SrMn6As4 (space group P-6m2) | ML-r²SCAN | volume dependence of the magnetic moment, ∂ln m/∂ln V 0.65
CaGeTe3 (space group P-31m) | ML-r²SCAN+rVV10 | estimated band-gap energy (incl. SOC) 0.40 eV